Surrogate-model predictions

Task: estimate the estimated HSE06 result for the Cd-P pair (Cd_C–P_Si) in 3C-SiC.
Answer: association energy ((Cd_C–P_Si)[−] formed from Cd_C[2−] + P_Si[+], isolated defects minus complex) 1.87 eV